Hf2AlCu3Ga2 in C2/m; ML-r²SCAN; compression modulus: 141 GPa
1L-GaS contacted by Ta(111); ML-r2SCAN+rVV10; energy per unit area to separate the interface into unrelaxed slabs: 5.8 J/m²
Sc2Zr2Ga3 in R-3m; ML-r²SCAN; elastic shear modulus: 44 GPa
1L-PdS2 contacted by ZrSiSe; ML-r2SCAN+rVV10; energy per unit area to separate the interface into unrelaxed slabs: 0.3 J/m²
AlMgLiP2 in I-4, (100) facet; ML-r²SCAN; IP: 5.0 eV
ZnK4P2 in R-3m; ML-r2SCAN and r2SCAN+rVV10; high-frequency dielectric constant: 4.2
LiRu3Co3P4 in P-6m2; ML-r²SCAN; elastic shear modulus: 99 GPa
RbMnW2O8 in P-1; ML-r²SCAN; compression modulus: 49 GPa
Ni2RbS3 in P-3m1; ML-r²SCAN; hole effective mass: 4 m0
Ca2(SeO3)F2 in Pnma, at 300 K; ML-r2SCAN+U; phonon thermal conductivity of the isotopically pure crystal: 2.7 W m⁻¹ K⁻¹
film of orthorhombic LiC(101) on orthorhombic MgGeN2(100); ML-r2SCAN+rVV10 (remark: this method failed a lab check); work of separation W_sep: 1.3 J/m²
Pd3Bi2P in Pbcm, neutral Bi vacancy, Bi-rich; ML-r²SCAN; E_form: 1.1 eV
AuBi3O6 in P2/m, (001) facet; ML-RPBE; ΔE_O (RPBE): 3.2 eV
Nb3SeBr6H in P3m1; ML-r2SCAN+rVV10; formation enthalpy: -1.1 eV per atom
WMg3N4 in P-42m; ML-r²SCAN (remark: without LO-TO splitting); highest Γ-point phonon frequency: 888 cm-1
AlAsSb (Sb content 18.75%)/In0.4375Al0.1875Ga0.375As0.875P0.125 heterojunction, strained to InP (110); ML-HSE06 with spin–orbit coupling (remark: this method failed a lab check); conduction band lineup (In0.4375Al0.1875Ga0.375As0.875P0.125 measured from AlAs0.8125Sb0.1875): -0.6 eV